formula; space group; case; theory; median relaxation time of heat-carrying phonons [ps]
rhombohedral rubidium holmium oxide RbHoO2; R-3m; T/K = 300; ML-r2SCAN meta-GGA; 9.0